formula & symmetry & functional & fraction of daylight transmitted by a 10-nm-thick film [%] \\
\hline
YIr4Ga6 & P-6m2 & ML-r²SCAN & 22.8 \\